Surrogate-model predictions

| Compound | Theory | Remark | Result |
|---|---|---|---|
| TaN(11$\bar{2}$0) (P$\bar{6}$m2) covered by cubic V$_3$Sb(110) | ML-estimated r2SCAN+rVV10 | - | ideal work of separation (W$_{sep}$) 5.13 J/m² |
| tetragonal Ta$_2$Ni(110) covered by bcc Li(100) | ML-estimated r2SCAN+rVV10 | - | ideal work of separation (W$_{sep}$) 2.46 J/m² |
| cubic RbF(100) covered by hexagonal Ta$_2$GaC(0001) | ML-estimated r2SCAN+rVV10 | this method failed a lab check: work of separation | ideal work of separation (W$_{sep}$) 0.26 J/m² |
| cubic Ge(100) covered by hexagonal HfB$_2$(11$\bar{2}$0) | ML-estimated r2SCAN+rVV10 | this method failed a lab check: work of separation | ideal work of separation (W$_{sep}$) 2.6 J/m² |
| monoclinic In$_2$Ge$_2$O$_7$(110) covered by cubic Ir(111) | ML-estimated r2SCAN+rVV10 | this method failed a lab check: work of separation | ideal work of separation (W$_{sep}$) 1.56 J/m² |
| YVO$_4$(110) with a Ti(0001) overlayer | ML-estimated r2SCAN+rVV10 | this method failed a lab check: a work of adhesion's change between two substrates | separation work 2.44 J/m² |
| rhombohedral RbLaO$_2$(10$\bar{1}$4) covered by perovskite NdScO$_3$(100) | ML-estimated r2SCAN+rVV10 | - | ideal work of separation (W$_{sep}$) 0.95 J/m² |
| LiCoO2(10-14)/perovskite CaSnO3(010) interface | ML-estimated r2SCAN+rVV10 | - | ideal work of separation (W$_{sep}$) 2.14 J/m² |
| tetragonal NbAs(001) covered by tetragonal Ti$_5$Si$_4$(001) | ML-estimated r2SCAN+rVV10 | - | ideal work of separation (W$_{sep}$) 4.37 J/m² |
| tetragonal Ta$_2$Se(001) covered by C49 ZrSi$_2$(001) | ML-estimated r2SCAN+rVV10 | - | ideal work of separation (W$_{sep}$) 0.53 J/m² |
| hexagonal PbI$_2$(0001) covered by trigonal V$_6$C$_5$(0001) | ML-estimated r2SCAN+rVV10 | this method failed a lab check: work of separation | ideal work of separation (W$_{sep}$) 0.63 J/m² |
| tetragonal KrF$_2$(112) covered by hexagonal NbN(10$\bar{1}$0) | ML-estimated r2SCAN+rVV10 | this method failed a lab check: work of separation | ideal work of separation (W$_{sep}$) 2.66 J/m² |
| orthorhombic Mo$_2$C(010) covered by hexagonal NiAs(10$\bar{1}$0) | ML-estimated r2SCAN+rVV10 | - | ideal work of separation (W$_{sep}$) 2.76 J/m² |
| Fm-3m KCl(100) on Ibam Ba2ZnSb2(010) | ML-estimated r2SCAN+rVV10 | - | ideal work of separation (W$_{sep}$) 0.31 J/m² |
| cubic AuZn(111) covered by orthorhombic Ru$_5$Si$_3$(110) | ML-estimated r2SCAN+rVV10 | - | ideal work of separation (W$_{sep}$) 3.07 J/m² |
| orthorhombic Pt$_2$Ge$_3$(201) covered by hexagonal Re(10$\bar{1}$0) | ML-estimated r2SCAN+rVV10 | - | ideal work of separation (W$_{sep}$) 3.49 J/m² |
| hexagonal Pm(0001) covered by fcc Pt(110) | ML-estimated r2SCAN+rVV10 | - | ideal work of separation (W$_{sep}$) 4.92 J/m² |
| MAX-phase Zr$_2$InN(0001) covered by cubic VH$_2$(110) | ML-estimated r2SCAN+rVV10 | - | ideal work of separation (W$_{sep}$) 3.67 J/m² |
| hexagonal Ru$_7$B$_3$(10$\bar{1}$0) covered by cubic ScPd$_3$(100) | ML-estimated r2SCAN+rVV10 | - | ideal work of separation (W$_{sep}$) 3.92 J/m² |
| I4/mmm TiAl3(101) on Pnma P2O5(100) | ML-estimated r2SCAN+rVV10 | this method failed a lab check: work of separation | ideal work of separation (W$_{sep}$) 0.8 J/m² |
| quartz-type SiO$_2$(0001) with a Zn(0001) overlayer | ML-estimated r2SCAN+rVV10 | this method failed a lab check: a work of adhesion's change between two substrates | separation work 0.21 J/m² |
| corundum-type Al$_2$O$_3$(01$\bar{1}$2) with a Cu(001) overlayer | ML-estimated r2SCAN+rVV10 | this method failed a lab check: a work of adhesion's change between two substrates | separation work 1.14 J/m² |
| cubic CoSi$_2$(110) covered by cubic LaRu$_2$(111) | ML-estimated r2SCAN+rVV10 | - | ideal work of separation (W$_{sep}$) 3 J/m² |
| bcc W(100) covered by tetragonal MoSi$_2$(001) | ML-estimated r2SCAN+rVV10 | - | ideal work of separation (W$_{sep}$) 5.96 J/m² |